Machine-learning estimates, not calculations

surrogate HSE06 run on α-quartz SiO2, substitutional Sr on the Si site directly beside Hf at a site normally held by Si finished: binding energy (attraction positive) for Hf_Si(0) + Sr_Si(+1) → Hf_Si–Sr_Si(+1) = 0.82 eV
ML-estimated HSE06 run on Si-I, Y atom occupying a Si site paired with a Li_i interstitial finished: pair binding energy at total charge 0 = 0.76 eV
ML-HSE06 run on zinc-blende InP [F-43m], nearest-neighbor pair of substitutional Sn on the In sublattice and Ga substituting for In finished: binding energy (positive if they attract) (Ga_In(0) + Sn_In(+1) → Ga_In–Sn_In(+1)) = 0 eV
estimated HSE06 run on wurtzite GaN, first-neighbour pair formed by Te on the N sublattice and one Be atom in place of a host Ga atom finished: complex binding energy, Be_Ga(0) + Te_N(+2) → Be_Ga–Te_N(+2) = 2.18 eV
ML-estimated HSE06 run on hexagonal La2O3, nearest-neighbor pair of interstitial Mn and a Be atom occupying a La site finished: binding energy in the neutral charge state = 3.81 eV
surrogate HSE06 run on crystalline InGaZnO4, with Ga and Zn ordered in rows, Lu substituting for Ga as a nearest neighbour of Ti substituting for In finished: binding energy of the neutral pair = 0.15 eV
surrogate HSE06 run on m-HfO2, Sn substituting for Hf paired with the N_O substitutional defect at nearest-neighbour distance finished: fixed-charge binding energy for N_O(+5) + Sn_Hf(0) → N_O–Sn_Hf(+5) = 0.4 eV
surrogate HSE06 run on Si2N2O [Cmc21], Cl_O-Fe_i complex finished: binding energy (positive if they attract) (Cl_O(+1) + Fe_i(+1) → Cl_O–Fe_i(+2)) = -0.92 eV